Approximate values from a learned model for real and hypothetical materials (not first-principles results)

| compound | symmetry | system | theory | remark | result |
|---|---|---|---|---|---|
| Dy5Mo2O12 | C2, no. 5 | - | ML-r2SCAN+U | 4f levels left out | estimated band gap 1.3 eV |
| YScPdZn | F-43m, no. 216 | - | ML-DFT-r2SCAN | - | bulk modulus 89 GPa |
| ordered BaTe0.5Se0.5 | Pmmn, no. 59 | - | ML-r2SCAN+rVV10 | - | formation energy -2.2 eV/atom |
| Mg2Y contact on CdS (0001) | - | - | ML-DFT-r2SCAN | - | interface energy -2.3 J/m² |
| ordered ZrRuGe0.5Si0.5 | Pmc21, no. 26 | (012) facet | ML-DFT-r2SCAN | - | surface energy 2.1 J/m2 |
| Sb | I41/amd, no. 141 | Sn in dilute solid solution | ML-DFT-r2SCAN | - | heat of solution from its element 0.0 eV |
| HfMn3B2 | P6/mmm | (20-21) surface | ML-DFT-r2SCAN | - | surface energy 2.6 J/m2 |
| a-GeAsSe (atomic ratio Ge:As:Se = 14:22:64) | - | - | ML-r2SCAN+D3 | a learned potential made the glass | formation energy -0.1 eV/atom |
| Pb2Hf3O8 | C2/m | Pb migration by the interstitial mechanism, charge: 2, path: the easiest | ML-HSE06 on a learned potential's paths | - | migration barrier 0.5 eV |
| MnAu14Al | P4/mmm, no. 123 | - | ML-DFT-r2SCAN | - | estimated band gap 0.0 eV |
| Ca2V2O7 | P21/c, no. 14 | - | ML-r2SCAN+U | - | shear modulus 35 GPa |
| Sr5Ca4Ge6Ru6 | P-6m2 | - | ML-DFT-r2SCAN | - | bulk modulus 51 GPa |
| P63/m Nb3Te4 (10-10) grown on Pm-3m SrTiTe3 (110), lattice match 4 | - | - | ML-r2SCAN+rVV10 | this method failed a lab check | work of separation 0.9 J/m² |
| ordered GaSb0.5As0.5 | I-42d, no. 122 | (110) facet | ML-DFT-r2SCAN | - | ionization energy 4.9 eV |
| Na3Ga3Sn5 | P-43m, no. 215 | (100) facet | ML-r2SCAN+rVV10 | - | surface energy 0.7 J/m2 |
| Sr3Al3N5 | P-1, no. 2 | T = 300 K | ML-DFT-r2SCAN | - | isotopically pure lattice thermal conductivity 5 W/(m K) |
| crystalline Sn3Zn/amorphous ZrO2 | - | - | ML-DFT-r2SCAN | a learned potential made the glass; this method failed a lab check | effective work function 4.1 eV |
| FeAsO4 | Cmcm, no. 63 | neutral V_As, As-rich chemical potentials | ML-r2SCAN+U | - | formation energy 8.4 eV |
| CuZn contact on AlN (000-1) | - | - | ML-r2SCAN with HSE06 band edges | this method failed a lab check | electron barrier 3.4 eV |
| La5USnSb5 | Cm, no. 8 | - | ML-r2SCAN+rVV10 | - | formation energy -1.2 eV/atom |
| ordered In0.4Al0.6N | Pna21, no. 33 | neutral V_N, N-rich chemical potentials | ML-DFT-r2SCAN | - | formation energy 3.0 eV |
| GaAs/Si0.6875Ge0.28125Sn0.03125 interface, pseudomorphic on ZnSe0.75Te0.25(110) | - | - | ML-HSE06+SOC | this method failed a lab check | electron barrier from the first layer into the second -0.1 eV |
| amorphous SiO2/HfO2 with an oxide layer of 50% Mg and 50% W, at 3.6×10¹⁴ cations/cm² | - | - | ML-DFT-r2SCAN | a learned potential made the glass; this method failed a lab check; the HfO2 is largely crystalline | threshold shift -0.20 V |
| Hg0.0625Zn0.9375Te/AlAs interface, pseudomorphic on GaAs0.25Sb0.75(110) | - | - | ML-HSE06+SOC | this method failed a lab check | hole barrier from the first layer into the second 0.4 eV |